Neural-network predictions for possibly hypothetical materials (not simulated directly).

* HfGa$_3$ on gallium nitride (000$\bar{1}$): ML-r2SCAN meta-GGA interfacial energy 0.60 J/m^2
* ErPt$_2$ on silicon(111): ML-r2SCAN with HSE06 band edges (remark: this method failed a lab check; 4f levels left out) electron injection barrier 0.60 eV
* KAlBi [P4/nmm], (102) surface plane: ML-r2SCAN meta-GGA surface energy 0.19 J/m^2
* glassy SiTiO$_x$N$_y$ (Si:Ti = 84:16, O:N = 15:85): ML-r2SCAN meta-GGA (remark: a learned potential made the glass) static relative permittivity ε$_r$ 10.2